Estimates for ideal, clean interfaces

## P4/mmm Ca3BN3(110) on R3m KBrO3(11-20)
ML-predicted r2SCAN+rVV10 results
ideal work of separation (W_sep): 0.84 J/m²

## InSe (0001) [P-6m2]/MoS2 (0001) [P63/mmc] interface
ML-predicted r2SCAN+rVV10 results
ideal work of separation (W_sep): 0.25 J/m²

## HfRu (110) [Pm-3m]/BaO (100) [Fm-3m] interface
ML-predicted r2SCAN+rVV10 results
remark: this method failed a lab check: work of separation
ideal work of separation (W_sep): 1.12 J/m²

## Mo2N (001) [I41/amd]/PtAs2 (100) [Pa-3] interface
ML-predicted r2SCAN+rVV10 results
remark: this method failed a lab check: work of separation
ideal work of separation (W_sep): 2.74 J/m²